- Sr3Ag2Sn7 in Cmmm: ML-r²SCAN unscreened free-carrier plasma energy ħω_p 4.1 eV
- V3Se4 in P321: ML-r²SCAN unscreened free-carrier plasma energy ħω_p 0.9 eV
- ScHfIr4La2 in P4/mmm: ML-r²SCAN unscreened free-carrier plasma energy ħω_p 4.5 eV
- ZnRhTi in No. 164: ML-r²SCAN unscreened free-carrier plasma energy ħω_p 2.9 eV
- Pd4MgLa in No. 216: ML-r²SCAN unscreened free-carrier plasma energy ħω_p 3.8 eV
- Ru2Ni2CaC2 in No. 13: ML-r²SCAN unscreened free-carrier plasma energy ħω_p 3.0 eV
- ScAuSb2 in No. 38: ML-r²SCAN+rVV10 unscreened free-carrier plasma energy ħω_p 5.4 eV
- Ag3Rh2Ba2 in No. 12: ML-r²SCAN unscreened free-carrier plasma energy ħω_p 2.8 eV